Estimated by a model fitted to DFT

Task: estimate the estimated r2SCAN+rVV10 result for Ho(0001) [P6_3/mmc] on a Lu(10-11) [P6_3/mmc] substrate.
Answer: work of separation 2.58 J/m²

Task: estimate the estimated r2SCAN+rVV10 result for I-42m Cu2HgGeS4(110) on P21/m ZrSe3(001).
Answer: work of separation 0.33 J/m²

Q: What does estimated r2SCAN+rVV10 give for Tl(10-10) [P6_3/mmc] on a Nb(110) [Im-3m] substrate?
A: The work of separation is 2.08 J/m².

Q: What does estimated r2SCAN+rVV10 give for FePt(001) [P4/mmm] on a V3S(110) [I-42m] substrate?
A: The work of separation is 3.99 J/m².

Q: What does estimated r2SCAN+rVV10 give for ZrTe3(001) [P2_1/m] on a CaZnF4(101) [I4_1/a] substrate (remark: this method failed a lab check: work of separation)?
A: The work of separation is 0.31 J/m².

Q: What does estimated r2SCAN+rVV10 give for ScAuSn(100) [F-43m] on a CaTe(100) [Fm-3m] substrate?
A: The work of separation is 1.22 J/m².

Q: What does estimated r2SCAN+rVV10 give for Fd-3m MgCu2(111) on Fm-3m TbN(100) (remark: this method failed a lab check: work of separation)?
A: The work of separation is 1.75 J/m².

Task: estimate the estimated r2SCAN+rVV10 result for YP(100) [Fm-3m] on a ScPdSb(100) [F-43m] substrate (remark: this method failed a lab check: work of separation).
Answer: work of separation 1.23 J/m²

Q: What does estimated r2SCAN+rVV10 give for Ni2B(101) [I4/mcm] on a Mg2Sn(110) [Fm-3m] substrate (remark: this method failed a lab check: work of separation)?
A: The work of separation is 2.54 J/m².

Task: estimate the estimated r2SCAN+rVV10 result for I4/mmm Pt2Si(112) on I4/mmm La2BiO2(103).
Answer: work of separation 1.63 J/m²

Q: What does estimated r2SCAN+rVV10 give for LaNi2(100) [Fd-3m] on a Fe3Al(100) [Fm-3m] substrate?
A: The work of separation is 3.24 J/m².

Task: estimate the estimated r2SCAN+rVV10 result for TmIn3(110) [Pm-3m] on a TaAs(001) [I4_1md] substrate.
Answer: work of separation 2.88 J/m²

Q: What does estimated r2SCAN+rVV10 give for CdZnTe2(100) [P-4m2] [zincblende (110)] on a SrHBr(001) [P4/nmm] substrate?
A: The work of separation is 0.25 J/m².

Task: estimate the estimated r2SCAN+rVV10 result for Fm-3m Al(111) on P4/mmm NbRu(110).
Answer: work of separation 3.93 J/m²

Task: estimate the estimated r2SCAN+rVV10 result for PtAl(110) [P2_13] on a PtCoO2(01-12) [R-3m] substrate.
Answer: work of separation 2.31 J/m²

Task: estimate the estimated r2SCAN+rVV10 result for HoTl(111) [Pm-3m] on a TiAl3(101) [I4/mmm] substrate.
Answer: work of separation 2.6 J/m²